Surrogate-model predictions for known or invented materials (not calculations):

formula	symmetry	method	result
Sc5S2O4	P-6m2	ML-r2SCAN+rVV10	unscreened plasma frequency 2.65 eV
RuLaCa2	#63	ML-DFT (r2SCAN)	intraband plasma energy at the r2SCAN level 2.40 eV
IrFeZrSc	#216	ML-DFT (r2SCAN)	unscreened plasma frequency 3.45 eV
RuCu4S4	#121	an ML model of the bands' velocities (r2SCAN, with PBEsol's spin-orbit correction)	intraband plasma energy at the r2SCAN level 1.69 eV
Zn14Al2Sc9Mg10	#225	ML-DFT (r2SCAN)	unscreened plasma frequency 2.62 eV
HfZrV4	F-43m	ML-DFT (r2SCAN)	unscreened plasma frequency 2.88 eV
Ca3SbTe4	#139	ML-r2SCAN+rVV10	unscreened plasma frequency 4.46 eV
Y2Zr3GeN7	Cm	ML-DFT (r2SCAN)	unscreened plasma frequency 2.32 eV
MnInNiO6	R-3m	ML-r2SCAN+U	unscreened plasma frequency 1.45 eV
Rh9Ir4Co3Ga8In8	#3	ML-DFT (r2SCAN)	unscreened plasma frequency 3.03 eV
La3Ni2S7	P3m1	ML-DFT (r2SCAN)	unscreened plasma frequency 1.89 eV
RuRh5Sc6	#71	ML-DFT (r2SCAN)	unscreened plasma frequency 4.39 eV
Ga4In4Ca3	#217	ML-DFT (r2SCAN)	unscreened plasma frequency 3.24 eV
Sc2LuSe6	#164	ML-r2SCAN+rVV10	unscreened plasma frequency 2.77 eV
RhPt5Al2Sc2	#216	ML-DFT (r2SCAN)	unscreened plasma frequency 3.42 eV
Rh9Ni3V8Mn2Zr2	#187	ML-DFT (r2SCAN)	unscreened plasma frequency 2.16 eV